Surrogate-model predictions (not calculations).

[ML-r²SCAN+rVV10] amorphous Si0.7Ca0.3OxNy (N/(N+O) = 0.52) (remark: a learned potential made the glass): tensile modulus = 124 GPa
[ML-r²SCAN+rVV10] amorphous C71Nb22N7 at 2.968 g/cm³ (remark: a learned potential made the glass): tensile modulus = 448 GPa